the CuZn (110)–wurtzite-structured BeO (10−10) interface was studied in ML-r2SCAN+rVV10 (remark: this method failed a lab check), where its work of separation equals 0.54 J/m2.

In(101) on NiSi(111) (MnP structure) was studied in ML-r2SCAN+rVV10 (remark: this method failed a lab check), where its work of separation equals 1.83 J/m2.

the Fe (110)–rock salt-structured BaO (110) interface was studied in ML-r2SCAN+rVV10 (remark: this method failed a lab check), where its work of separation equals 1.53 J/m2.

the Ni (001)–baryte-structured BaSO4 (100) interface was studied in ML-r2SCAN+rVV10 (remark: this method failed a lab check), where its work of separation equals 0.68 J/m2.